| Crystal | Symmetry | Method | Modulus of rigidity (G) [GPa] |
|---|---|---|---|
| AgNi2PSe2 | I-4m2 | ML-r²SCAN | 19.5 |
| rhombohedral Ag2RuBr6 | R-3 | ML-r²SCAN+rVV10 | 8.3 |
| tetragonal Ba2Zn3Fe6Ni5Pd2 | I-4m2 | ML-r²SCAN | 33.0 |
| rhombohedral Ta7TiIn8Rh14Se2 | R3 | ML-r²SCAN | 54 |
| orthorhombic Hf3RuC4 | Cmmm | ML-r²SCAN | 185 |
| orthorhombic HfZr2NiPd2Al3 | Amm2 | ML-r²SCAN | 64 |
| cubic Nb6TcAl | Pm-3 | ML-r²SCAN | 85 |
| tetragonal TaCrCo2 | P4/mmm | ML-r²SCAN | 101 |
| orthorhombic NiPt3O6 | Cmmm | ML-r²SCAN+U+rVV10 | 75 |
| ScPt8 | R3m | ML-r²SCAN+rVV10 | 84 |
| Nb2HgW9C6O | P1 | ML-r²SCAN | 143 |
| tetragonal ScPtAl5 | P4/mmm | ML-r²SCAN | 68 |
| orthorhombic Ba3Cu2O4Br2 | Pmma | ML-r²SCAN | 28.5 |
| Zr4ZnAlN2 | P-6m2 | ML-r²SCAN | 90 |
| tetragonal TiMnCu4Zn2 | P4/mmm | ML-r²SCAN | 46.3 |
| orthorhombic LaAlCo | Cmcm | ML-r²SCAN+rVV10 | 32.7 |